glassy Se₆₃As₂₇Ga₁₀ by ML-r²SCAN+D3 (remark: a learned potential made the glass) → energy of formation per atom -0.15 eV per atom
amorphous Si74Y22Al4 oxynitride with 26% N by ML-r²SCAN (remark: a learned potential made the glass) → energy of formation per atom -2.56 eV per atom